{"formula": "monoclinic Mn2TlH4F3", "sg": "P2_1/c", "xc": "ML-HSE06", "electronic permittivity": 3.2}
{"formula": "triclinic BiCuFe2O8", "sg": "P1", "xc": "ML-HSE06", "electronic permittivity": 9}
{"formula": "cubic Si3N4", "sg": "Fd-3m", "xc": "ML-r2SCAN", "electronic permittivity by r2SCAN": 4.9}
{"formula": "monoclinic BeSc2GeS6", "sg": "P2_1/c", "xc": "ML-r2SCAN", "electronic permittivity by r2SCAN": 6.7}
{"formula": "monoclinic Dy6V5GaO20", "sg": "P2/m", "xc": "ML-HSE06, on the structure from r²SCAN+rVV10", "electronic permittivity": 5.2}
{"formula": "monoclinic CsYMo2O8", "sg": "P2/c", "xc": "ML-HSE06", "electronic permittivity": 3.2}
{"formula": "rhombohedral HCa3RuO6", "sg": "R-3c", "xc": "ML-r²SCAN and HSE06", "electronic permittivity": 4.9}
{"formula": "cubic Ba2HfSiO6", "sg": "Fm-3m", "xc": "ML-r2SCAN", "electronic permittivity": 4.3}
{"formula": "AuScS2", "sg": "P2/c", "xc": "ML-r²SCAN and r²SCAN+rVV10", "electronic permittivity": 7.9}
{"formula": "rhombohedral Ba6P3N", "sg": "R-3", "xc": "ML-HSE06", "electronic permittivity": 6.2}
{"formula": "Ca2Ga(CN2)2N", "sg": "P1", "xc": "ML-HSE06", "electronic permittivity": 3.7}
{"formula": "RbBaYWO6", "sg": "P2", "xc": "ML-HSE06", "electronic permittivity": 4.0}
{"formula": "C12H10CdN6O3", "sg": "P-1", "xc": "ML-r²SCAN and r²SCAN+rVV10", "electronic permittivity": 3.0}
{"formula": "orthorhombic BaLu4H2SO4F12", "sg": "Pmn2_1", "xc": "ML-r2SCAN", "electronic permittivity": 2.5}
{"formula": "orthorhombic Ba2FeWO6", "sg": "Immm", "xc": "ML-HSE06", "electronic permittivity": 4.7}
{"formula": "orthorhombic C8H4N4O2Pb", "sg": "C222_1", "xc": "ML-HSE06", "electronic permittivity": 3.3}
{"formula": "monoclinic PbBe2BPO7", "sg": "Pc", "xc": "ML-r2SCAN", "electronic permittivity by r2SCAN": 3.4}
{"formula": "MgMnMo3O8", "sg": "Cc", "xc": "ML-HSE06", "electronic permittivity": 5.3}
{"formula": "orthorhombic Cr2B15AsSe19", "sg": "Cmc2_1", "xc": "ML-HSE06", "electronic permittivity": 7.7}
{"formula": "Cs2SiB4O9", "sg": "C2", "xc": "ML-r2SCAN", "electronic permittivity by r2SCAN": 2.5}
{"formula": "tetragonal Cd2SnS4", "sg": "I-42m", "xc": "ML-r²SCAN and r²SCAN+rVV10", "electronic permittivity": 5.3}
{"formula": "orthorhombic Hf(CN2)2", "sg": "Fddd", "xc": "ML-r2SCAN", "electronic permittivity by r2SCAN": 5.5}
{"formula": "trigonal SrCa2Bi2", "sg": "P-3m1", "xc": "ML-HSE06", "electronic permittivity": 8}
{"formula": "triclinic LiBGe2O6·H2O", "sg": "P1", "xc": "ML-r2SCAN", "electronic permittivity": 2.8}